# Machine-learning estimates for real and hypothetical materials

Compound & Functional & Ev(K2SiF6) - Ev(InP) [eV] \\
\hline
cubic K2SiF6(110) on top of cubic InP(110) & ML-r²SCAN+rVV10 with HSE06 band edges & -5.61 \\